# Neural-network predictions for materials that may not exist (not first-principles results)

ML-r2SCAN+rVV10 gives amorphous Al80Si10B10 oxynitride with 24% N (remark: a learned potential made the glass) a density of 2.99 g/cm³.

ML-r2SCAN+rVV10 predicts that amorphous Sb31P11In11Te47 (remark: a learned potential made the glass) has a density of 5.70 g/cm³.